| crystal | space group | method | result |
|---|---|---|---|
| Hg5In2S8 | C2, No. 5 | ML-r2SCAN | mean lattice thermal conductivity with one isotope of each element at 300 K by the Boltzmann equation in r2SCAN 0.50 W/(m K) |
| MoN/ZnS (001) interface | - | ML-r2SCAN | interface energy -2.09 J/m² |